Estimates from a network trained on simulations for possibly hypothetical materials (not first-principles results).

1. Y<sub>2</sub>PO<sub>5</sub> (C2/c), P/Y site exchange, charge: 0: ML-r²SCAN energy cost of swapping two nearby atoms 4.71 eV
2. Hg<sub>2</sub>SnSiP<sub>4</sub> (I-4), Si/Sn site exchange, charge: 0: ML-r²SCAN energy cost of swapping two nearby atoms 0.14 eV
3. In<sub>2</sub>AlN (P6<sub>3</sub>/mmc), Al/In site exchange, charge: 0: ML-r²SCAN energy cost of swapping two nearby atoms 1.13 eV
4. Ir<sub>2</sub>Ti<sub>11</sub> (I-43m), Ir/Ti site exchange, charge: 0: ML-r²SCAN energy cost of swapping two nearby atoms 0.94 eV
5. Mo<sub>3</sub>B<sub>2</sub> (P4/mbm), B/Mo site exchange, charge: 0: ML-r²SCAN energy cost of swapping two nearby atoms 7.15 eV
6. CuHg<sub>2</sub>GaS<sub>4</sub> (I-42m), Cu/Hg site exchange, charge: 0: ML-r²SCAN energy cost of swapping two nearby atoms 0.15 eV
7. Co<sub>2</sub>FeMg (Fm-3m), Co/Fe site exchange, charge: 0: ML-r²SCAN energy cost of swapping two nearby atoms -0.04 eV
8. YCuIn2 (Cmcm), Cu and In on each other's sites, charge: 0: ML-r²SCAN energy cost of swapping two nearby atoms 0.80 eV
9. Zr<sub>3</sub>Te (P4<sub>2</sub>/n), Te/Zr site exchange, charge: 0: ML-r²SCAN energy cost of swapping two nearby atoms 2.45 eV
10. Ra<sub>2</sub>LaNbO<sub>6</sub> (C2/m), Nb/O site exchange, charge: 0: ML-r²SCAN energy cost of swapping two nearby atoms 8.31 eV
11. FeTaO<sub>4</sub> (C2/m), Fe/Ta site exchange, charge: 0: ML-r2SCAN+U energy cost of swapping two nearby atoms 1.52 eV
12. GdScO3 (Pnma), Sc and Gd on each other's sites, charge: 0: ML-r²SCAN energy cost of swapping two nearby atoms 1.66 eV
13. Zr<sub>5</sub>Al<sub>2</sub>Sn<sub>3</sub> (R-3m), Al/Zr site exchange, charge: 0: ML-r²SCAN energy cost of swapping two nearby atoms 1.77 eV
14. LaYRhAl<sub>4</sub>Si<sub>2</sub> (R-3m), Al/Rh site exchange, charge: 0: ML-r²SCAN energy cost of swapping two nearby atoms 1.72 eV
15. LiAgRe<sub>2</sub>O<sub>8</sub> (I-4), Li/Re site exchange, charge: 0: ML-r²SCAN energy cost of swapping two nearby atoms 4.53 eV
16. A-type Tm<sub>2</sub>SiO<sub>5</sub>, Tm/Si site exchange, charge: 0: ML-r²SCAN energy cost of swapping two nearby atoms 4.80 eV
17. MgZn<sub>2</sub>Ga<sub>9</sub>Mo<sub>6</sub>S<sub>24</sub> (P-6), Ga/S site exchange, charge: 0: ML-r2SCAN+rVV10 energy cost of swapping two nearby atoms 4.23 eV
18. Pd<sub>25</sub>Ge<sub>9</sub> (P-3), Ge/Pd site exchange, charge: 0: ML-r²SCAN energy cost of swapping two nearby atoms 1.48 eV
19. PbBi3Te4 (Cmmm), Pb and Bi on each other's sites, charge: 0: ML-r2SCAN+rVV10 energy cost of swapping two nearby atoms -0.18 eV
20. CoHfF<sub>6</sub> (R-3), Co/Hf site exchange, charge: 0: ML-r2SCAN+U energy cost of swapping two nearby atoms 2.48 eV
21. Bi3AlTe4 (Pm-3m), Bi and Al on each other's sites, charge: 0: ML-r2SCAN+rVV10 energy cost of swapping two nearby atoms -0.25 eV
22. MgSb (P4/nmm), Sb and Mg on each other's sites, charge: 0: ML-r²SCAN energy cost of swapping two nearby atoms 2.18 eV
23. CdS (F-43m), Cd/S site exchange, charge: 0: ML-r2SCAN+rVV10 energy cost of swapping two nearby atoms 6.21 eV
24. AlGa3N4 (Cm), Ga and Al on each other's sites, charge: 0: ML-r²SCAN energy cost of swapping two nearby atoms -0.08 eV
25. FeSi-type PtGa, Ga/Pt site exchange, charge: 0: ML-r²SCAN energy cost of swapping two nearby atoms 2.19 eV
26. CsInMo<sub>2</sub>O<sub>8</sub> (P-3m1), Cs/Mo site exchange, charge: 0: ML-r²SCAN energy cost of swapping two nearby atoms 6.73 eV
27. MgIn<sub>3</sub>SnP<sub>5</sub> (Cm), Sn/In site exchange, charge: 0: ML-r²SCAN energy cost of swapping two nearby atoms 0.12 eV
28. ordered ScAs<sub>0.5</sub>P<sub>0.5</sub> (I4<sub>1</sub>/amd), As/P site exchange, charge: 0: ML-r²SCAN energy cost of swapping two nearby atoms 0.08 eV
29. Y<sub>4</sub>Rh<sub>3</sub>Au (P4/mmm), Au/Rh site exchange, charge: 0: ML-r²SCAN energy cost of swapping two nearby atoms 0.05 eV
30. ErAu<sub>4</sub> (I4/m), Er/Au site exchange, charge: 0: ML-r²SCAN energy cost of swapping two nearby atoms 2.33 eV
31. Nb<sub>3</sub>Ti<sub>3</sub>N (Fd-3m), Nb/Ti site exchange, charge: 0: ML-r²SCAN energy cost of swapping two nearby atoms 0.41 eV
32. RaSeO<sub>3</sub> (P2<sub>1</sub>/m), Ra/Se site exchange, charge: 0: ML-r²SCAN energy cost of swapping two nearby atoms 4.73 eV